## Sn(100) on Sr-terminated SrVO3(001) (cubic perovskite structure)
ML-r2SCAN+rVV10 results
remark: this method failed a lab check
work of separation (WoS): 0.73 J m⁻²

## Al(111) on RuO2(101) (rutile structure)
ML-r2SCAN+rVV10 results
remark: this method failed a lab check
work of separation (WoS): 3.49 J m⁻²

## TiAl(101) on Si3N4(0001) (α-silicon nitride structure)
ML-r2SCAN+rVV10 results
remark: this method failed a lab check
work of separation (WoS): 2.76 J m⁻²

## RuAl(110) on LiNbO3(11−20) (lithium niobate structure)
ML-r2SCAN+rVV10 results
remark: this method failed a lab check
work of separation (WoS): 1.48 J m⁻²